Machine-learning estimates, not calculations

We ran ML-r²SCAN+rVV10 on a TaB(010)/CaZrO3(001) junction (remark: this method failed a lab check: work of separation) and found that its work of separation is 2.8 J/m². When F-43m SiC(111)B on Fd-3m MgRh2O4(111) is calculated with ML-r²SCAN+rVV10, the work of separation is 3.02 J/m². When a HfH2(112)/RuGe(100) junction is calculated with ML-r²SCAN+rVV10 (remark: this method failed a lab check: work of separation), the work of separation is 3.42 J/m². When a TaGe2(10-10)/Pd2B(110) junction is calculated with ML-r²SCAN+rVV10, the work of separation is 3.02 J/m².